Estimated by a model fitted to DFT

Q: What does estimated r2SCAN+rVV10 give for bct In (001) on a B2 LiTl (100) substrate?
A: The work of separation is 1.36 J/m².

Task: estimate the estimated r2SCAN+rVV10 result for cubic V₃Si (111) on a hexagonal InGaO₃ (0001) substrate (remark: this method failed a lab check: work of separation).
Answer: work of separation 2.81 J/m²

Q: What does estimated r2SCAN+rVV10 give for orthorhombic CsS (011) on an orthorhombic Gd₃NbO₇ (111) substrate?
A: The work of separation is 1.09 J/m².

Q: What does estimated r2SCAN+rVV10 give for rhombohedral La₄Ti₃O₁₂ (011̄2) on a palmierite-type Ba₃P₂O₈ (0001) substrate?
A: The work of separation is 1.23 J/m².

Q: What does estimated r2SCAN+rVV10 give for orthorhombic perovskite KNbO₃ (100) on an orthorhombic RbO (001) substrate?
A: The work of separation is 0.16 J/m².

Q: What does estimated r2SCAN+rVV10 give for cubic ZrRh₃ (110) on a cubic MgTe₂ (110) substrate (remark: this method failed a lab check: work of separation)?
A: The work of separation is 2.94 J/m².

Task: estimate the estimated r2SCAN+rVV10 result for tetragonal Ba₃SiO₅ (112) on a tetragonal CuAlS₂ (110) substrate.
Answer: work of separation 1.04 J/m²

Task: estimate the estimated r2SCAN+rVV10 result for I4/mmm ZrH2(101) on Pnma ZrGe(001).
Answer: work of separation 2.04 J/m²

Task: estimate the estimated r2SCAN+rVV10 result for cubic TiC (100) on a monoclinic Nb₆C₅ (021) substrate.
Answer: work of separation 2.21 J/m²

Q: What does estimated r2SCAN+rVV10 give for AlB2-type ThNi₂ (101̄1) on an orthorhombic Ir₂Si (001) substrate?
A: The work of separation is 4.17 J/m².

Task: estimate the estimated r2SCAN+rVV10 result for Pm-3m Ti3AlN(110) on P4mm BaTiO3(100) (remark: this method failed a lab check: work of separation).
Answer: work of separation 3.6 J/m²

Q: What does estimated r2SCAN+rVV10 give for α-GaGeTe (0001) on a hexagonal Na₃Sb (0001) substrate?
A: The work of separation is 0.29 J/m².